Please note that all values here are machine-learned estimates of the indicated method's results, not actual calculations or measurements. Some random noise has been added.

For a system consisting of a complex of Ge at a site normally held by Si and one Cd atom in place of a host Si atom at nearest-neighbour separation in silicon, the ML-estimated HSE06 binding energy (cost of moving the two defects far apart, all species neutral) is about 0.03 eV.
Question: For the first-neighbour pair formed by the Cr-on-Si substitution and the Be-on-Si substitution in silicon, what is the neutral binding energy (referenced to the two isolated neutral defects, positive if pairing is favoured) in ML-estimated HSE06? Answer: about 0.8 eV.
This section concerns the 1NN complex of the Ni interstitial with a single Ti interstitial in rutile SnO2, whose neutral-state binding energy in ML-estimated HSE06 is 0.75 eV.
The ML-estimated HSE06 prediction for the defect-pair binding energy of a defect pair in ZnO (P63mc) with substitutional Ti on the Zn site next to Cl substituting for O (remark: all defects neutral) is about -0.9 eV.
Evaluating the pair binding energy for ZrO2 (P21/c) with the Ge-on-Zr substitution sitting right next to substitutional Cl on the O site (remark: all defects neutral) with ML-estimated HSE06 gives 1.7 eV.
Density functional theory with ML-estimated r2SCAN+rVV10 puts the relaxed work of adhesion for an overlayer of La(111) on rock salt-type HfC(001) with 9.3 atoms/nm² of H at the buried interface (remark: this method has passed no lab check, and failed one on pairs that react) at about 2.1 J/m2.
The ML-estimated r2SCAN data give the relaxed separation work for a film of Tl(0001) on B-ended TaB2(0001) (aluminium diboride structure) with 5.4 N atoms per square nanometre at the interface (remark: not checked against measurements) as 0.9 J/m2.
Question: For Au(001) deposited over 1.1e15 atoms/cm² of O on MnP-type IrSi(011) (remark: this method has passed no lab check, and failed one on pairs that react), what is the relaxed separation work in ML-estimated r2SCAN+rVV10? Answer: 0.8 J/m².
Note that the ML-estimated r2SCAN bulk-to-interface transfer energy (dopant energy at the best interface site minus that in the semiconductor) for an interstitial B atom at the interface of Nb (bcc) on Si(110) (remark: an idealized interface) is -3.8 eV.
The table lists the ML-estimated r2SCAN segregation energy (best interface site versus semiconductor bulk, negative values favour pile-up) for a single Au interstitial placed at the ZrOs-on-Si(001) interface (remark: an idealized interface) as -2.3 eV.
The entry for Pd(001)/rock salt-type TiN(001) with Ti at a dose of 9.8e14 cm^-2 between film and substrate (remark: this method has passed no lab check, and failed one on pairs that react) records the ML-estimated r2SCAN+rVV10 relaxed work of separation (impurity left on the energetically preferred surface) as 3.7 J/m2.
If you need the relaxed separation energy per unit area for the Be(0001)-on-Nb-ended NbB2(0001) (aluminium diboride structure) interface carrying F at a coverage of 0.62 ML (remark: this method has passed no lab check, and failed one on pairs that react), ML-estimated r2SCAN+rVV10 gives 0.4 J/m².
With exchange and correlation described by ML-estimated r2SCAN+rVV10, the work of separation (relaxed separated slabs minus the joined interface, per unit area, with the impurity on its preferred side) for TiAl(101)/CaO(001) (rock salt structure) with 2.9e14 atoms/cm² of F between film and substrate (remark: this method failed a lab check: a work of adhesion's change between two substrates) is about 0.76 J/m2.
Note on an extra Pt atom between lattice sites and a single Pt interstitial on neighbouring sites in germanium: neutral-state binding energy with ML-estimated HSE06 is about 0.9 eV.
At the ML-estimated HSE06 level, the binding energy (neutral pair relative to its separate neutral parts, positive if bound) for substitutional Sn on the Ge site adjacent to the C_i defect in Ge is 0.32 eV.
